Properties predicted by machine learning for materials that may not exist.

According to an ML model of the study of adsorption in HSE06 (starting from r2SCAN's structures), a (001)-oriented surface of magnesium zinc nitride Mg₃ZnN (space group Cmcm, #63) has an adsorption energy of OH by HSE06 of -1.8 eV. According to ML-RPBE, a (210)-oriented surface of titanium cobalt silver carbide Ti₅Co₂AgC₅ (space group Pmma, #51) has an adsorption energy of S by RPBE of -2.0 eV. According to ML-DFT-r2SCAN, the (0001) surface of Ce2Rh3Bi2 (space group R-3m) has an adsorption energy of O by r2SCAN of -1.0 eV. According to ML-BEEF-vdW, on RPBE's structures, a SiTaOs₂(110) slab (space group Fm-3m, #225) has an adsorption energy of CO by BEEF-vdW of -1.8 eV.